Approximate values: calculated results with some random noise added.

Using approximate DFT (r2SCAN), we find that the segregation energy per defect for a (101̄1) boundary between ruthenium grains with N inserted in cavity 2 and C in cavity 3 is about -0.88 eV.
In approximate DFT (r2SCAN), the energy relative to the main interface site (in place of Si, in the first atomic layer of Si) associated with phosphorus substituted for germanium or silicon at the interface of Si₀.₅Ge₀.₅ grown on Si(111) (sheet concentration of 1.95×10¹⁴ atoms/cm²) (remark: the alloy is an ordered stand-in) is about 0.1 eV.
As for B(C)-B(C) in 4H-SiC, the binding energy (positive if they attract) (Fermi level at mid-gap) with approximate hybrid DFT (HSE06) comes out at about -0.34 eV.
With exchange and correlation described by approximate dielectric-dependent hybrid + SOC, the electron barrier from the first layer into the second for the β-AlIn₀.₂₅Ga₀.₇₅O₃/β-Ga₂O₃ heterojunction on β-Al₀.₂₅Ga₁.₇₅O₃(2̄01) is -0.56 eV.
This section concerns diffusion of Ge-site Bi via Ge vacancies in diamond-cubic Ge (Fd3̄m, #227, q=-2, unpaired electrons: 1) (remark: At the lowest form or the saddle a carrier is only weakly bound, and spreads over much of the supercell; The program warned of excitonic_instability at the lowest form or on the highest hop, so an electronic state may not be the lowest), whose top of the highest hop in which the guest moves in approximate hybrid DFT (HSE06) is about 0.18 eV.
The approximate r2SCAN+rVV10 functional places the work of separation for Pmmn Cu3Sn(001) on R-3c AlF3(11-20) (remark: this method failed a lab check: work of separation) at about 0.2 J/m².
Checked the approximate r2SCAN (Ansatz, relaxing) segregation energy per defect for the 2-fold supercell of a Σ3(112) tungsten boundary whose tight-site atom is replaced by Si and got about -0.52 eV.
Q: What is the approximate r2SCAN+rVV10 with HSE06 band edges electron barrier from the lower sheet into the upper for a bilayer with WTeS on top of HfSeS? A: about 0.30 eV.
Approximate PBE0 predicts the binding energy (positive if they attract) (Zr_Hf(-1) + Zr_Hf(0) → Zr_Hf–Zr_Hf(-1)) for Zr(Hf)-Zr(Hf) in monoclinic HfO₂ to be about -0.1 eV.
When Si(Hf)-Ti(Hf) in monoclinic HfO₂ (remark: some electrons of Si_Hf–Ti_Hf(-3) may be the host's own; Si_Hf–Ti_Hf(-4) may not be converged) is treated with approximate PBE0, the transition level above valence band (-3/-4) is about 5.81 eV.
Within the approximate r2SCAN+rVV10 with HSE06 band edges approximation, the hole barrier for a face-centered cubic palladium (100) contact on B1 magnesium oxide (100) (remark: this method failed a lab check: a barrier's change between two metals on one substrate) takes the value 2.76 eV.
Approximate DFT (r2SCAN) | Nb(W)-P(Se) in 2H-WSe₂ | lowest energy found relative to the nearest pair (charge -2, 4.14 Å apart) | -0.26 eV
Using approximate HSE06 + SOC, we find that the hole barrier from the first layer into the second for the Hg₀.₁₈₇₅Zn₀.₈₁₂₅S₀.₅₆₂₅Se₀.₄₃₇₅/Zn₀.₅Mg₀.₅S₀.₇₅Se₀.₁₈₇₅Te₀.₀₆₂₅ heterojunction on Zn₀.₆₂₅Cd₀.₃₇₅S(110) is 0.43 eV.
